Estimated by a model fitted to DFT

diamond-cubic germanium (space group Fd3̄m), (S_Ge + P_Ge) complex by ML-predicted HSE06 -> binding energy Eb (positive = bound) for P_Ge⁺¹ + S_Ge⁰ -> (P_Ge–S_Ge)⁺¹ 0.92 eV
bixbyite In2O3 (space group Ia-3), Si on In's site next to interstitial Li by ML-estimated HSE06 -> binding energy Eb (positive = bound) for Fermi level at the host's own trapped hole's level 0.1 eV
beta-silicon nitride (space group P6₃/m), (Liᵢ + C_N) complex by ML-predicted HSE06 -> binding energy Eb (positive = bound) for neutral defects 4.17 eV
4H-silicon carbide (space group P6₃mc), (Zn_C + O_C) complex by ML-HSE06 -> binding energy Eb (positive = bound) for O_C⁰ + Zn_C⁻² -> (O_C–Zn_C)⁻² 1.16 eV
m-zirconia, (Re_Zr + N_O) complex by surrogate HSE06 -> binding energy Eb (positive = bound) for N_O⁻¹ + Re_Zr⁺¹ -> (N_O–Re_Zr)⁰ 0.68 eV
diamond cubic silicon, (Mnᵢ + Clᵢ) complex by ML-estimated HSE06 -> binding energy Eb (positive = bound) for Clᵢ⁰ + Mnᵢ⁰ -> (Clᵢ–Mnᵢ)⁰ 1.31 eV
wurtzite GaN (space group P63mc), B on Ga's site next to Hf on Ga's site by ML-estimated HSE06 -> binding energy Eb (positive = bound) for B_Ga⁰ + Hf_Ga⁺¹ -> (B_Ga–Hf_Ga)⁺¹ 0.16 eV
tetragonal hafnium silicate (space group I4₁/amd), (N_O + Ga_Si) complex by ML-estimated HSE06 -> binding energy Eb (positive = bound) for Fermi level in the middle of the gap -0.64 eV
cubic BAs (space group F-43m), N on As's site next to Si on As's site by ML-HSE06 -> binding energy Eb (positive = bound) for neutral defects 0.12 eV
A-lanthanum oxide, (V_O + Li_La) complex by ML-HSE06 -> binding energy Eb (positive = bound) for neutral defects 6.45 eV
ferroelectric orthorhombic hafnium oxide, (Re_Hf + Mg_Hf) complex by ML-predicted HSE06 -> binding energy Eb (positive = bound) for Fermi level at the host's own trapped hole's level 0 eV
α-SnO (space group P4/nmm), Be on Sn's site next to Cl on O's site by ML-estimated HSE06 -> binding energy Eb (positive = bound) for neutral defects 0.89 eV
cubic gallium arsenide, (Mg_Ga + Al_Ga) complex by surrogate HSE06 -> binding energy Eb (positive = bound) for Fermi level at the valence band maximum -0.01 eV
monoclinic gallium oxide, (Ge_Ga + C_O) complex by ML-estimated HSE06 -> binding energy Eb (positive = bound) for neutral defects 1.39 eV
α-quartz silica, (Sn_Si + Cu_Si) complex by ML-predicted HSE06 -> binding energy Eb (positive = bound) for Cu_Si⁻² + Sn_Si⁰ -> (Cu_Si–Sn_Si)⁻² 0.33 eV
HfZrO4 (space group Pc), La on Hf's site next to S on O's site, an ordered alloy by surrogate HSE06 -> binding energy Eb (positive = bound) for La_Hf⁺¹ + S_O⁺⁶ -> (La_Hf–S_O)⁺⁷ 1.32 eV
anatase TiO2 (space group I41/amd), Ca on Ti's site next to a vacancy of Ti by ML-HSE06 -> binding energy Eb (positive = bound) for Ca_Ti⁰ + V_Ti⁰ -> (Ca_Ti–V_Ti)⁰ 1.21 eV
CuAu-I ordered InGaAs2 (space group P-4m2), Sc on In's site next to interstitial Ni, an ordered alloy by ML-estimated HSE06 -> binding energy Eb (positive = bound) for Sc_In⁰ + Niᵢ⁺² -> (Sc_In–Niᵢ)⁺² 0.08 eV
monoclinic IGZO (space group P2/m), (V_O + Ca_Ga) complex, ordered alloy structure by ML-estimated HSE06 -> binding energy Eb (positive = bound) for Ca_Ga⁻¹ + V_O⁺² -> (Ca_Ga–V_O)⁺¹ 1.01 eV
alpha-alumina (space group R3̄c), (Mo_Al + Mg_Al) complex by surrogate HSE06 -> binding energy Eb (positive = bound) for Mg_Al⁻¹ + Mo_Al⁻¹ -> (Mg_Al–Mo_Al)⁻² -0.36 eV
ceria (CeO₂), (Ceᵢ + Al_Ce) complex by ML-HSE06 -> binding energy Eb (positive = bound) for Al_Ce⁰ + Ceᵢ⁺³ -> (Al_Ce–Ceᵢ)⁺³ 1.33 eV
diamond (carbon), (Cuᵢ + S_C) complex by estimated HSE06 -> binding energy Eb (positive = bound) for S_C⁺¹ + Cuᵢ⁰ -> (S_C–Cuᵢ)⁺¹ 2.28 eV
rock salt magnesium oxide, (Beᵢ + Ba_Mg) complex by ML-predicted HSE06 -> binding energy Eb (positive = bound) for Ba_Mg⁰ + Beᵢ⁺² -> (Ba_Mg–Beᵢ)⁺² 0.21 eV
cubic boron nitride (space group F4̄3m), complex of the vanadium interstitial and a nitrogen vacancy by ML-estimated HSE06 -> binding energy Eb (positive = bound) for Fermi level at the valence band maximum -1.69 eV
zinc blende SiGe, (Niᵢ + Nᵢ) complex, ordered alloy structure by estimated HSE06 -> binding energy Eb (positive = bound) for Nᵢ⁰ + Niᵢ⁰ -> (Nᵢ–Niᵢ)⁰ 0.67 eV
2H-tungsten diselenide, (Nb_W + Ca_W) complex by estimated HSE06 -> binding energy Eb (positive = bound) for Fermi level in the middle of the gap -0.25 eV
Si2N2O (space group Cmc21), Al on Si's site next to Be on Si's site by ML-predicted HSE06 -> binding energy Eb (positive = bound) for neutral defects 0.97 eV
wurtzite beryllium oxide (space group P6₃mc), (Nᵢ + V_Be) complex by ML-predicted HSE06 -> binding energy Eb (positive = bound) for V_Be⁻² + Nᵢ⁺¹ -> (V_Be–Nᵢ)⁻¹ 3.83 eV
rutile germanium dioxide, (Hᵢ + Li_Ge) complex by estimated HSE06 -> binding energy Eb (positive = bound) for Li_Ge⁺¹ + Hᵢ⁺¹ -> (Li_Ge–Hᵢ)⁺² 0.65 eV